ML-r²SCAN+rVV10 gives CsSn7Se8S6 in R-3 a mean sound speed of 1.8 km/s.

ML-r2SCAN predicts that tetragonal Ni₂Pd₉Bi in P4/mmm has a daylight through a 10 nm film of 21 %.